Surrogate-model predictions

BN (F-43m), Cr migration by the interstitial mechanism, zinc-blende, charge +1
functional: ML-estimated r2SCAN
diffusion barrier: 1.81 eV